# Output of a DFT surrogate for materials that may not exist

Within ML-r2SCAN shifted to the HSE06 gap, V2LaK2LiO8 [P-3m1] is found to have a refractive index at 589 nm of 1.9.